A (11-20)-oriented surface of trigonal Bi4Sm2O9 (space group P-3c1) was studied in ML-DFT (r2SCAN) (remark: 4f levels left out), where its VBM depth below vacuum equals 4.8 eV. A (010)-oriented surface of monoclinic C4H9NO4S (space group Pc) was studied in ML-r²SCAN+rVV10, where its VBM depth below vacuum equals 6.3 eV. A (11-20)-oriented surface of rhombohedral Ra3Sb2O8 (space group R-3m) was studied in ML-DFT (r2SCAN), where its VBM depth below vacuum equals 6.2 eV. A (102)-oriented surface of tetragonal Cu3AgI4 (space group I-42m) was studied in ML-DFT (r2SCAN), where its VBM depth below vacuum equals 5.1 eV. A (201)-oriented surface of orthorhombic Al2GaScSr4O10 (space group Pbam) was studied in ML-DFT (r2SCAN), where its VBM depth below vacuum equals 4.8 eV. A (001)-oriented surface of orthorhombic AlTlSiO4 (space group Pnma) was studied in ML-DFT (r2SCAN), where its VBM depth below vacuum equals 6.2 eV. Within ML-DFT (r2SCAN), a (010)-oriented surface of monoclinic InAl2Na3K6P6 (space group P21/c) is found to have a VBM depth below vacuum of 2.2 eV. Within ML-DFT (r2SCAN), a (10-11)-oriented surface of trigonal In6Sr4O12S (space group P31) is found to have a VBM depth below vacuum of 4.8 eV. Within ML-DFT (r2SCAN), a (01-1)-oriented surface of triclinic SnZn15P8N24 (space group P1) is found to have a VBM depth below vacuum of 4.7 eV. Within ML-r²SCAN+U, a (0001)-oriented surface of trigonal NiGeMoO6 (space group P312) is found to have a VBM depth below vacuum of 7.6 eV. Within ML-DFT (r2SCAN), the (10-1) surface of HgTeSe2 (space group C2/m) is found to have a VBM depth below vacuum of 5.2 eV. The (131) surface of TaSbS4 (space group C2/m) was studied in ML-r²SCAN+rVV10, where its VBM depth below vacuum equals 5.7 eV.